- Sc6PtGe2 [#189]: ML-r2SCAN meta-GGA resistivity times mean free path along best axis 14.5 ×10⁻¹⁶ Ω m²
- ZrSiSn2 [#11]: ML-r2SCAN meta-GGA resistivity times mean free path along best axis 26.7 ×10⁻¹⁶ Ω m²
- NiPd5In6 [#65]: ML-r2SCAN meta-GGA resistivity times mean free path along best axis 9.9 ×10⁻¹⁶ Ω m²
- Zr3Ta6Ge4Sb8Ir3 [R-3m]: ML-r2SCAN meta-GGA resistivity times mean free path along best axis 24.4 ×10⁻¹⁶ Ω m²
- Pa4Ag2C [#12]: ML-r2SCAN meta-GGA resistivity times mean free path along best axis 16.0 ×10⁻¹⁶ Ω m²
- La2Ru3Au [#166]: ML-r2SCAN meta-GGA resistivity times mean free path along best axis 14.0 ×10⁻¹⁶ Ω m²
- ZrTiSi [#62]: ML-r2SCAN meta-GGA resistivity times mean free path along best axis 25.0 ×10⁻¹⁶ Ω m²
- LaTi2Pd [#63]: ML-r2SCAN meta-GGA resistivity times mean free path along best axis 14.8 ×10⁻¹⁶ Ω m²
- Y2Pd3La5 [#36]: ML-r2SCAN meta-GGA resistivity times mean free path along best axis 24.1 ×10⁻¹⁶ Ω m²
- Y6Ti3NbMo8Pd9 [#160]: ML-r2SCAN meta-GGA resistivity times mean free path along best axis 17.7 ×10⁻¹⁶ Ω m²
- Ru6CuP4 [#187]: ML-r2SCAN meta-GGA resistivity times mean free path along best axis 13.1 ×10⁻¹⁶ Ω m²
- Y4ZrIn5 [P4/mmm]: ML-r2SCAN meta-GGA resistivity times mean free path along best axis 16.6 ×10⁻¹⁶ Ω m²
- Y3Mg4Zn [#166]: ML-r2SCAN meta-GGA resistivity times mean free path along best axis 17.5 ×10⁻¹⁶ Ω m²
- Zr4O2SbTe [#187]: ML-r2SCAN meta-GGA resistivity times mean free path along best axis 14.2 ×10⁻¹⁶ Ω m²
- Pd3Zn2In4 [#12]: ML-r2SCAN meta-GGA resistivity times mean free path along best axis 11.3 ×10⁻¹⁶ Ω m²
- YScC [#12]: ML-r²SCAN+rVV10 resistivity times mean free path along best axis 19.3 ×10⁻¹⁶ Ω m²